Estimates, from a fitted model

# ML-estimated characteristic Debye temperature [kelvin]; ML-estimated rigidity modulus [GPa]; ML-estimated melting temperature [K]
Sr3Y2(SeO4)3 = 332, 31, 1472
As12GeRh4 = 351, 71, 1318
EuTl2GeSe4 = 145, 12, 1021
YNi2CI2 = 194, 19, 1219
Y2Pd2Ga = 242, 33, 1435
GdFeC2 = 446, 80, 1928
Ru2Si = 434, 110, 2018
LaZnBrN = 243, 30, 1307
DyZrCuSb3 = 242, 36, 1544
Cs2Nd2Rh2NiS8 = 240, 24, 1442
Ba0.89Ir3.6Ru0.4P12 = 408, 90, 1760
hexagonal Ta2V2.55Ge1.45 (space group P63/mmc) = 360, 77, 2190
Mn2.66Ga0.15Rh4.85B2 = 362, 90, 1660
Rb2LaFeF7 = 280, 22, 1157
NbFe1.9Mn0.1 = 446, 90, 1827
ScSi4Cu18C = 385, 63, 1284
SmCoAl = 296, 36, 1307
Cu2Pt3 = 299, 76, 1545
LaAl0.79Ni4.21 = 365, 55, 1529
Ca2Mn3P2O2 = 363, 53, 1608
FeRh2Te2 = 234, 38, 1306
cubic ScONi2 (space group Fm-3m) = 421, 70, 1717
PdSe4Sn2 = 176, 17, 921
HfPd0.03Rh0.97 = 212, 34, 2378